Estimated by a model fitted to DFT

1. Ba(110) on Sr-ended SrHfO3(010) (orthorhombic perovskite structure): surrogate r2SCAN+rVV10 (remark: this method failed a lab check: a work of adhesion's change between two substrates) ideal work of separation 0.81 J/m²
2. P63/mmc AuSn(0001) on I4/mmm In(101): surrogate r2SCAN+rVV10 ideal work of separation 1.87 J/m²
3. Cd(0001) on Y2Si2O7(110) (thortveitite structure): surrogate r2SCAN+rVV10 (remark: this method failed a lab check: a work of adhesion's change between two substrates) ideal work of separation 0.56 J/m²
4. film of Nb3Au(100) [Pm-3n] on Ta2B(001) [I4/mcm]: surrogate r2SCAN+rVV10 ideal work of separation 4.52 J/m²